Crystal & Symmetry & Theory & Imaginary part of the interband dielectric function at 2 eV \\
\hline
YbSc$_{3}$P$_{7}$Pd$_{12}$Pt & Cmmm, orthorhombic & ML-DFT (r2SCAN) & 15.7 \\
Hf2Mg4Ge2Sb3P2 & R3m & ML-r²SCAN+rVV10 & 13.6 \\
Zr$_{15}$WN$_{16}$ & Cmmm, orthorhombic & ML-DFT (r2SCAN) & 4.78 \\
Ca$_{2}$NiIn$_{8}$ & R3, rhombohedral & ML-DFT (r2SCAN) & 21.0 \\
NbPtAl & P6$_{3}$/mmc, hexagonal & ML-DFT (r2SCAN) & 23.7 \\
YPtGa & P6$_{3}$/mmc, hexagonal & ML-DFT (r2SCAN) & 9.7 \\
CaNi$_{2}$Ge & R$\bar{3}$m, rhombohedral & ML-DFT (r2SCAN) & 9.3 \\
AuPdY$_{2}$Al$_{4}$ & P4/mmm, tetragonal & ML-DFT (r2SCAN) & 22.4 \\
SrPd$_{2}$Sb$_{2}$ & P4/mmm, tetragonal & ML-r²SCAN+rVV10 & 10.3 \\
Y$_{9}$Hf$_{10}$N$_{20}$ & P$\bar{3}$m1, trigonal & ML-DFT (r2SCAN) & 0.88 \\
Sc$_{4}$Sb$_{5}$Pt & C2/m, monoclinic & ML-DFT (r2SCAN) & 18.9 \\
Ba$_{2}$Ca$_{4}$Mg$_{9}$Pd$_{9}$ & P4/mmm, tetragonal & ML-DFT (r2SCAN) & 9.5 \\
LaScPt$_{2}$Sn$_{2}$ & P$\bar{3}$m1, trigonal & ML-DFT (r2SCAN) & 14.2 \\
Pd$_{3}$NiTe$_{6}$ & R3, rhombohedral & ML-r²SCAN+rVV10 & 20.6 \\
HfZrIr & I4mm, tetragonal & ML-DFT (r2SCAN) & 24.9 \\
NiIn$_{4}$C$_{2}$ & Pm, monoclinic & ML-DFT (r2SCAN) & 19.1 \\
Mg$_{2}$Pd$_{6}$GaSi & C2/m, monoclinic & ML-DFT (r2SCAN) & 14.8 \\
Bi$_{3}$Pt$_{4}$C$_{2}$S$_{3}$ & I2$_{1}$3, cubic & ML-DFT (r2SCAN) & 15.8 \\
ScIr$_{2}$Pt & P4/mmm, tetragonal & ML-DFT (r2SCAN) & 23.5 \\
Y$_{8}$Sn$_{3}$Te$_{4}$Pt & R$\bar{3}$m, rhombohedral & ML-r²SCAN+rVV10 & 10.5 \\
Rh$_{3}$Al & I4/mcm, tetragonal & ML-DFT (r2SCAN) & 33.4 \\
Ge$_{2}$AgGa & Fm$\bar{3}$m, cubic & ML-DFT (r2SCAN) & 25.9 \\
LiMgIrSn & F-43m & ML-DFT (r2SCAN) & 5.60 \\
Y$_{2}$ZrSi$_{2}$ & P4/mbm, tetragonal & ML-DFT (r2SCAN) & 14.6 \\